Estimates for ideal, clean interfaces

## RbTbS₂(101̄4)/KPrS₂(101̄4) stack
estimated r2SCAN+rVV10 results
separation work: 1.05 J/m2

## Pnma Ru4Si3(001) on I4/mcm Fe2B(001)
estimated r2SCAN+rVV10 results
separation work: 4.25 J/m2